Surrogate-model predictions

Within estimated r2SCAN+rVV10, a rhenium (0001) coating on CrB-structured tantalum monoboride (101) (remark: this method has passed no lab check, and failed one on pairs that react) is found to have an interfacial work of separation of 5.2 J m⁻². cubic FeNi3 (110)/fcc copper (100) was studied in estimated r2SCAN+rVV10, where its interfacial work of separation equals 4 J m⁻².